Compound; Space group; System; Functional; Remark; Result
Ca4GeP4; R-3c, No. 167; -; ML-r²SCAN and r²SCAN+rVV10; -; static dielectric constant 16
HfMg on amorphous ZrO2; -; -; ML-r²SCAN; a learned potential made the glass; unrelaxed work of separation 2.7 J/m²
HfTi2Ir; Immm; -; ML-LDA; -; predicted band gap 0.0 eV
Ca2Rh3Si3; P4/nmm; -; ML-r²SCAN; -; formation energy -0.9 eV per atom
interface of AlGaN (43.75% Al) with ZnO grown on ZnO(10−10); -; -; ML-HSE06 + spin-orbit coupling; this method failed a lab check; electron barrier from the first layer into the second -0.7 eV
crystalline V3Hf–a-ZrO2 interface, interfacial oxygen 7 nm⁻²; -; -; ML-r²SCAN; a learned potential made the glass; unrelaxed work of separation 3.2 J/m²
Ti3Be on amorphous Al2O3; -; -; ML-r²SCAN; "a learned potential made the glass; this method failed a lab check"; effective work function 3.7 eV
IrTaNbO7(010) slab; Cc, No. 9; -; ML-r²SCAN; -; adsorption energy of F by r2SCAN -0.5 eV
tin niobate; C2/c, No. 15; -; ML-TASK; -; predicted band gap 2.3 eV
Sr2YNpO6; P2_1/c, No. 14; Sr vacancy (V(Sr)); ML-HSE06; further charges may be stable; transition level above valence band (0/-1) 0.6 eV
amorphous Se90Si6B4 oxide; -; -; ML-r²SCAN+rVV10; a learned potential made the glass; Young's modulus 37 GPa
CuPd(110)–Ta2O5(111) (B-type pentoxide structure) interface; -; -; ML-r²SCAN+rVV10 with HSE06 band edges; -; electron barrier 1.4 eV